Learned estimates of DFT results for known or invented materials (not calculations):

- magnesium thioaluminate (R-3m, rhombohedral), absolute temperature 300 K: ML-r²SCAN+rVV10 phonon thermal conductivity of the isotopically pure crystal 18.9 W/m-K
- MoO6Sr2Zn (P-1, triclinic), absolute temperature 300 K: ML-r2SCAN meta-GGA phonon thermal conductivity of the isotopically pure crystal 1.79 W/m-K
- Ga6Hg5O14 (Cmc21, orthorhombic), absolute temperature 300 K: ML-r2SCAN meta-GGA phonon thermal conductivity of the isotopically pure crystal 0.95 W/m-K
- Ba4InSbO8 (Cmmm): ML-r2SCAN meta-GGA κ_L (avg., isotopically pure, 300 K, r2SCAN-BTE) 3.4 W/m-K
- ordered Sr0.5Ca0.5GaGeAs2 (Pc, monoclinic), temperature: 300: ML-r²SCAN+rVV10 κ_L (avg., isotopically pure, 300 K, r2SCAN-BTE) 2.49 W/m-K
- ordered Ba0.5Ca0.5LiGdS3 (P31, trigonal): ML-r2SCAN meta-GGA κ_L (avg., isotopically pure, 300 K, r2SCAN-BTE) 2.90 W/m-K
- Ag2Cs2Se4Ti (P42/mcm, tetragonal), absolute temperature 300 K: ML-r²SCAN+rVV10 phonon thermal conductivity of the isotopically pure crystal 0.89 W/m-K
- dimagnesium silicate (Cmc21, orthorhombic), absolute temperature 300 K: ML-r2SCAN meta-GGA phonon thermal conductivity of the isotopically pure crystal 9.8 W/m-K
- K3SiTe3 (C2/m), at 300 K: ML-r²SCAN+rVV10 phonon thermal conductivity of the isotopically pure crystal 0.55 W/m-K
- calcium molybdenum oxide (P21/c, monoclinic), temperature: 300: ML-r2SCAN meta-GGA κ_L (avg., isotopically pure, 300 K, r2SCAN-BTE) 1.12 W/m-K
- B (Pnnm), at 300 K: ML-r2SCAN meta-GGA phonon thermal conductivity of the isotopically pure crystal 45 W/m-K
- Ag6S3Sb4Se9Zn3 (R3, rhombohedral), temperature: 300: ML-r2SCAN meta-GGA κ_L (avg., isotopically pure, 300 K, r2SCAN-BTE) 0.42 W/m-K
- GeS4Te2Tl5Tm (C2, monoclinic), absolute temperature 300 K: ML-r²SCAN+rVV10 phonon thermal conductivity of the isotopically pure crystal 0.35 W/m-K
- Sc2Se2Te4Tl2Zr (P-1, triclinic), temperature: 300: ML-r²SCAN+rVV10 κ_L (avg., isotopically pure, 300 K, r2SCAN-BTE) 0.65 W/m-K
- Li4BaSe3 (R-3m), temperature: 300: ML-r²SCAN+rVV10 κ_L (avg., isotopically pure, 300 K, r2SCAN-BTE) 3.3 W/m-K
- Fe3O24P6Sb2Ti (P1, triclinic), absolute temperature 300 K: ML-r2SCAN meta-GGA phonon thermal conductivity of the isotopically pure crystal 1.56 W/m-K